Neural-network predictions for possibly hypothetical materials (not first-principles results):

We ran ML-r2SCAN with HSE06 band edges on a barium antisite on the strontium site in Ba3Sr2Si2N6 in C2/c, #15 (in the growth that favours it most) (remark: further charges may be stable) and found that its ΔEf(q = -1) with the Fermi energy at the VBM is 2.92 eV.